Within ML-DFT-r2SCAN, the amorphous SiO2/HfO2 interface modified by an oxide layer of 75 at.% Tb and 25 at.% Gd on a cation basis (remark: a learned potential made the glass; this method failed a lab check; the HfO2 is largely crystalline) is found to have a shift in threshold voltage of -0.423 V.
Within ML-DFT-r2SCAN, amorphous SiO2/HfO2 with an oxide layer of 75% Ag and 25% Tm (remark: a learned potential made the glass; this method failed a lab check; the HfO2 is largely crystalline) is found to have a shift in threshold voltage of -0.872 V.
Within ML-DFT-r2SCAN, the amorphous SiO2/HfO2 interface modified by an oxide layer of 50 at.% Al and 50 at.% Mg on a cation basis (remark: a learned potential made the glass; this method failed a lab check; the HfO2 is largely crystalline) is found to have a shift in threshold voltage of -0.129 V.
Within ML-DFT-r2SCAN, the amorphous SiO2/HfO2 interface modified by an oxide layer of 75 at.% Ho and 25 at.% V on a cation basis (remark: a learned potential made the glass; this method failed a lab check; the HfO2 is largely crystalline) is found to have a shift in threshold voltage of -0.262 V.
the amorphous SiO2/HfO2 interface modified by an oxide layer of 50 at.% Nb and 50 at.% Pa on a cation basis was studied in ML-DFT-r2SCAN (remark: a learned potential made the glass; this method failed a lab check; the HfO2 is largely crystalline), where its shift in threshold voltage equals -0.202 V.
Within ML-DFT-r2SCAN, amorphous SiO2/HfO2 with an oxide layer of 75% Dy and 25% Sm (remark: a learned potential made the glass; this method failed a lab check; the HfO2 is largely crystalline) is found to have a shift in threshold voltage of -0.415 V.
the amorphous SiO2/HfO2 interface modified by an oxide layer of 75 at.% Be and 25 at.% Pm on a cation basis was studied in ML-DFT-r2SCAN (remark: a learned potential made the glass; this method failed a lab check; the HfO2 is largely crystalline), where its shift in threshold voltage equals -0.128 V.
Within ML-DFT-r2SCAN, the amorphous SiO2/HfO2 interface modified by an oxide layer of 50 at.% La and 50 at.% Ta on a cation basis (remark: a learned potential made the glass; this method failed a lab check; the HfO2 is largely crystalline) is found to have a shift in threshold voltage of -0.363 V.
the amorphous SiO2/HfO2 interface modified by an oxide layer of 75 at.% Gd and 25 at.% Sr on a cation basis was studied in ML-DFT-r2SCAN (remark: a learned potential made the glass; this method failed a lab check; the HfO2 is largely crystalline), where its shift in threshold voltage equals -0.671 V.
Within ML-DFT-r2SCAN, the amorphous SiO2/HfO2 interface modified by an oxide layer of 75 at.% Ga and 25 at.% P on a cation basis (remark: a learned potential made the glass; this method failed a lab check; the HfO2 is largely crystalline) is found to have a shift in threshold voltage of -0.002 V.
the amorphous SiO2/HfO2 interface modified by an oxide layer of 75 at.% V and 25 at.% Y on a cation basis was studied in ML-DFT-r2SCAN (remark: a learned potential made the glass; this method failed a lab check; the HfO2 is largely crystalline), where its shift in threshold voltage equals -0.224 V.
Within ML-DFT-r2SCAN, the a-SiO2/a-HfO2 interface with Lu–Tm oxide interlayer (cation ratio 50:50, total cation dose 10.9×10¹⁴ cm⁻²) (remark: a learned potential made the glass; this method failed a lab check; the HfO2 is largely crystalline) is found to have a shift in threshold voltage of -0.239 V.
Within ML-DFT-r2SCAN, the amorphous SiO2/HfO2 interface modified by an oxide layer of 50 at.% Gd and 50 at.% V on a cation basis (remark: a learned potential made the glass; this method failed a lab check; the HfO2 is largely crystalline) is found to have a shift in threshold voltage of -0.259 V.
amorphous SiO2/HfO2 with an oxide layer of 75% C and 25% Ce was studied in ML-DFT-r2SCAN (remark: a learned potential made the glass; this method failed a lab check; the HfO2 is largely crystalline), where its shift in threshold voltage equals -0.655 V.
Within ML-DFT-r2SCAN, amorphous SiO2/HfO2 with an oxide layer of 75% Ga and 25% Th (remark: a learned potential made the glass; this method failed a lab check; the HfO2 is largely crystalline) is found to have a shift in threshold voltage of 0.017 V.
Within ML-DFT-r2SCAN, the amorphous SiO2/HfO2 interface modified by an oxide layer of 50 at.% Be and 50 at.% Ti on a cation basis (remark: a learned potential made the glass; this method failed a lab check; the HfO2 is largely crystalline) is found to have a shift in threshold voltage of 0.030 V.